CrZr2VN4 (Imma) by ML-DFT (PBEsol) → modulus of elasticity in shear 158 GPa
LaPtSi (I41md) by ML-DFT (r2SCAN) → modulus of elasticity in shear 37 GPa
KRb7Li4V4Se16 (Fddd) by ML-r2SCAN+rVV10 → modulus of elasticity in shear 8 GPa
Co8Ga (R-3) by ML-DFT (r2SCAN) → modulus of elasticity in shear 84 GPa
ZrNb4Cr2Ge2Pt2 (Cmme) by ML-DFT (r2SCAN) → modulus of elasticity in shear 85 GPa
ScCo4P2 (P42/mnm) by ML-DFT (r2SCAN) → modulus of elasticity in shear 93 GPa
CaCu10Pd10Pt9 (P-31m) by ML-DFT (r2SCAN) → modulus of elasticity in shear 57 GPa
Na2SrLi2P6 (C2) by ML-r2SCAN+rVV10 → modulus of elasticity in shear 21 GPa
Lu6Nb2C7 (P6122) by ML-DFT (r2SCAN) → modulus of elasticity in shear 96 GPa
BiPtTe (Pmn21) by ML-r2SCAN+rVV10 → modulus of elasticity in shear 30 GPa
Cr4GaPtC2 (P-6m2) by ML-DFT (r2SCAN) → modulus of elasticity in shear 108 GPa
CdSnO2(OH)2 (C2/m) by ML-DFT (r2SCAN) → modulus of elasticity in shear 35 GPa
Sc2InAl2 (Cmmm) by ML-DFT (r2SCAN) → modulus of elasticity in shear 56 GPa
Y4MgTa2Zn3N10 (P2/m) by ML-r2SCAN+rVV10 → modulus of elasticity in shear 112 GPa
Cs3HfIBr6 (P4/mbm) by ML-r2SCAN+D4 → modulus of elasticity in shear 8 GPa
Cr(NH3)3Br3 (P-1) by ML-r2SCAN+rVV10 → modulus of elasticity in shear 8 GPa